Properties predicted by machine learning (not calculations).

Calculations on AlB2(10-12)/MgBr2(0001) with ML-r2SCAN+rVV10 with HSE06 band edges (remark: this method failed a lab check) yield a ΦBn of 1.70 eV.

With ML-r2SCAN+rVV10 with HSE06 band edges, we obtain for YbHg(110)/rhombohedral GeTe(11-20) (remark: this method failed a lab check) a ΦBn of 0.43 eV.

Calculations on Fm-3m Pd(110) on 4H SiC(11-20) with ML-r2SCAN+rVV10 with HSE06 band edges (remark: this method failed a lab check) yield a ΦBn of 1.86 eV.

Calculations on Nb(100)/hexagonal ZnS(10-10) [4H polytype] with ML-r2SCAN+rVV10 with HSE06 band edges (remark: this method failed a lab check) yield a ΦBn of 1.08 eV.

Calculations on Cmcm YGe(001) on F-43m BN(111)B, fit 2 with ML-r2SCAN+rVV10 with HSE06 band edges (remark: this method failed a lab check) yield a ΦBn of 3.66 eV.

With ML-r2SCAN+rVV10 with HSE06 band edges, we obtain for YSb(100)/ZnSnAs2(100) (remark: this method failed a lab check) a ΦBn of 0.33 eV.

Calculations on Ti3Al(0001)/MgO(100) with ML-r2SCAN+rVV10 with HSE06 band edges (remark: this method failed a lab check) yield a ΦBn of 2.22 eV.

With ML-r2SCAN+rVV10 with HSE06 band edges, we obtain for Pd(100)/As2Se3(010) (remark: this method failed a lab check) a ΦBn of 1.24 eV.

With ML-r2SCAN+rVV10 with HSE06 band edges, we obtain for NbRu(111)/6H SiC(0001)B (remark: this method failed a lab check) a ΦBn of 0.94 eV.

With ML-r2SCAN+rVV10 with HSE06 band edges, we obtain for HfN(100)/BiScO3(010) (remark: this method failed a lab check) a ΦBn of 0.49 eV.

With ML-r2SCAN+rVV10 with HSE06 band edges, we obtain for TaNi3(001)/CrN(100) (remark: this method failed a lab check) a ΦBn of 0.44 eV.

Calculations on Na(110)/Sr3Ti2O7(001) with ML-r2SCAN+rVV10 with HSE06 band edges (remark: this method failed a lab check) yield a ΦBn of 0.27 eV.

With ML-r2SCAN+rVV10 with HSE06 band edges, we obtain for P6/mmm VB2(10-12) on P42/nmc Zn3P2(100), fit 2 (remark: this method failed a lab check) a ΦBn of 0.81 eV.

With ML-r2SCAN+rVV10 with HSE06 band edges, we obtain for Ti2AlN(0001)/SrBi2Ta2O9(100) (remark: this method failed a lab check) a ΦBn of 0.92 eV.

Calculations on Cr(111)/Ba2CaWO6(112), fit 3 with ML-r2SCAN+rVV10 with HSE06 band edges (remark: this method failed a lab check) yield a ΦBn of 0.41 eV.

With ML-r2SCAN+rVV10 with HSE06 band edges, we obtain for I4/mmm In(101) on I4/mmm Ba2ZrO4(001) (remark: this method failed a lab check) a ΦBn of 1.21 eV.